Q: What does ML-r²SCAN give for amorphous Fe62B9Ti17Ni12 (remark: a learned potential made the glass)?
A: The volumetric mass density is 7.1 g/cc.

Q: What does ML-r2SCAN+rVV10 give for glassy La₀.₃Al₀.₂₉Hf₀.₂₃Zr₀.₁₈O₁.₅₅₆N₀.₀₉₉ (remark: a learned potential made the glass)?
A: The volumetric mass density is 6.2 g/cc.

Q: What does ML-r2SCAN+rVV10 give for glassy Ge₃₇Te₂₄As₁₆Se₂₃ (remark: a learned potential made the glass)?
A: The volumetric mass density is 5.0 g/cc.

Q: What does ML-r2SCAN+rVV10 give for glassy K₀.₄Si₀.₂₆La₀.₁₈Hf₀.₁₆O₀.₉₀₅N₀.₂₇ (remark: a learned potential made the glass)?
A: The volumetric mass density is 4.7 g/cc.

Task: estimate the ML-r2SCAN+rVV10 result for glassy 38.7SiO₂-32.3ZrO₂-15.5B₂O₃-13.5Al₂O₃ (mol%) (remark: a learned potential made the glass).
Answer: volumetric mass density 3.2 g/cc

Q: What does ML-r²SCAN give for amorphous Co62Ti16Y22 (remark: a learned potential made the glass)?
A: The volumetric mass density is 6.7 g/cc.

Q: What does ML-r2SCAN+rVV10 give for glassy 37In₂O₃-40ZnO-11.1Ga₂O₃-11.9GeO₂ (mol%) (remark: a learned potential made the glass)?
A: The volumetric mass density is 6.2 g/cc.

Task: estimate the ML-r2SCAN+rVV10 result for glassy 70.2TiO₂-25.1GeO₂-4.7Al₂O₃ (mol%) (remark: a learned potential made the glass).
Answer: volumetric mass density 3.9 g/cc

Q: What does ML-r2SCAN+rVV10 give for glassy 85.1SiO₂-12.6Al₂O₃-2.3Na₂O (mol%) (remark: a learned potential made the glass)?
A: The volumetric mass density is 2.3 g/cc.

Q: What does ML-r²SCAN give for a-Mo₅₁Ta₄₀B₉ (remark: a learned potential made the glass)?
A: The volumetric mass density is 12.6 g/cc.

Task: estimate the ML-r2SCAN+rVV10 result for glassy 47.9Ga₂O₃-20.2Al₂O₃-31.9WO₃ (mol%) (remark: a learned potential made the glass).
Answer: volumetric mass density 5.0 g/cc

Task: estimate the ML-r2SCAN+rVV10 result for glassy Ge₄₆In₂₇Te₂₇ (remark: a learned potential made the glass).
Answer: volumetric mass density 5.8 g/cc